amorphous C54Y46 oxynitride with 38% N was studied in ML-DFT (r2SCAN) (remark: a learned potential made the glass), where its total dielectric constant (electronic + ionic) equals 14.8.
V(110) on LaInO3(100) (orthorhombic perovskite structure) was studied in ML-r2SCAN+rVV10 with HSE06 band edges, where its Schottky barrier Φ_n equals 0.55 eV.
Within ML-r2SCAN+rVV10, K₂Te₂ [#2] (remark: without LO-TO splitting) is found to have a maximum zone-center phonon frequency (no LO-TO splitting) of 164 cm⁻¹.
Within ML-DFT (r2SCAN), crystalline IrAl on amorphous Al2O3 with 2 O/nm² between them (remark: a learned potential made the glass) is found to have a rigid work of separation of 2.98 J/m2.